Estimated by a model fitted to DFT

* tetragonal TiAl3 (112) on tetragonal MoSi2 (001): ML-r2SCAN+rVV10 work of separation (WoS) 2.91 J/m^2
* hexagonal Ta3AlC2 (0001) on monoclinic Pt3Si (11-1): ML-r2SCAN+rVV10 work of separation (WoS) 4.93 J/m^2
* Cmce CoGe2(110) on Ima2 Sr2In2O5(100): ML-r2SCAN+rVV10 (remark: this method failed a lab check: work of separation) work of separation (WoS) 2.95 J/m^2
* AlB2-type YSi2 (10-11) on tetragonal PbTiO3 (100): ML-r2SCAN+rVV10 (remark: this method failed a lab check: work of separation) work of separation (WoS) 1.38 J/m^2
* rhombohedral PtTe (0001) on rhombohedral La2GeI2 (0001): ML-r2SCAN+rVV10 (remark: this method failed a lab check: work of separation) work of separation (WoS) 0.24 J/m^2
* defect chalcopyrite ZnIn2Se4 (100) on cubic BaO (100): ML-r2SCAN+rVV10 work of separation (WoS) 0.27 J/m^2
* γ′-Cu3Al (021) on monoclinic Ni3Sn4 (100): ML-r2SCAN+rVV10 work of separation (WoS) 2.83 J/m^2
* hexagonal WC (10-11) on rhombohedral Y2C (0001): ML-r2SCAN+rVV10 work of separation (WoS) 2.82 J/m^2
* bcc V (100) on Pu2C3-type Y2C3 (100): ML-r2SCAN+rVV10 work of separation (WoS) 3.3 J/m^2
* trigonal Si3N4 (10-10) on cubic Na2S (110): ML-r2SCAN+rVV10 work of separation (WoS) 1.68 J/m^2
* Al (001) on top of LaGaO3 (120): ML-r2SCAN+rVV10 (remark: this method failed a lab check: a work of adhesion's change between two substrates) interfacial cleavage energy 1.34 J/m^2
* I-42d MgSiAs2(001) on I4/mmm Rb2HgO2(001): ML-r2SCAN+rVV10 work of separation (WoS) 0.45 J/m^2